1. Ti2V2CrW (P3m1): ML-r²SCAN bulk elastic modulus 154 GPa
2. Pt$_3$Cu$_2$C$_4$(100) surface (Pnnm, no. 58): ML-r²SCAN work function Φ 5.1 eV
3. WRh3 on Si(111), with segregated In: ML-r2SCAN with HSE06 band edges (remark: this method failed a lab check) Schottky barrier Φ$_n$ 0.7 eV
4. AgInGeTe$_4$ (I-4, no. 82), yttrium atom occupying a silver lattice site: ML-r2SCAN+rVV10 with HSE06 band edges (remark: further charges may be stable) (+/0) defect level above the top of the valence band 0.9 eV
5. melt-quenched amorphous 49.2ZnO–23.5WO$_3$–11.7Ga$_2$O$_3$–15.6SnO$_2$ (mol%): ML-r2SCAN with HSE06's shift (remark: a learned potential made the glass; this method failed a lab check) estimated optical band gap (Tauc) 3.7 eV
6. NbNi2B4 (Immm): ML-r²SCAN shear elastic modulus 162 GPa
7. 1L Bi$_2$Se$_3$ supported on Os(0001): ML-r2SCAN+rVV10 with HSE06 band edges (remark: this method failed a lab check) Schottky barrier Φ$_n$ -0.7 eV
8. SrCaZnGa (Amm2, no. 38): ML-r²SCAN bulk elastic modulus 31 GPa
9. SnBi$_4$Te$_7$(0001) surface (P-3m1, no. 164): ML-r2SCAN+rVV10 surface formation energy 0.2 J m-2
10. In$_{0.25}$Ga$_{0.75}$As$_{0.3125}$Sb$_{0.6875}$/In$_{0.6875}$Al$_{0.1875}$Ga$_{0.125}$As$_{0.75}$Sb$_{0.25}$ heterojunction grown on GaSb(001): ML-HSE06 + SOC (remark: this method failed a lab check) CBO (In$_{0.6875}$Al$_{0.1875}$Ga$_{0.125}$As$_{0.75}$Sb$_{0.25}$ − In$_{0.25}$Ga$_{0.75}$As$_{0.3125}$Sb$_{0.6875}$) -0.2 eV
11. YScNiGe2Pb (Imm2), (010) surface: ML-r²SCAN surface formation energy 0.8 J m-2
12. amorphous Ge44As45Y11 oxide: ML-r²SCAN (remark: a learned potential made the glass) ε$_s$ 8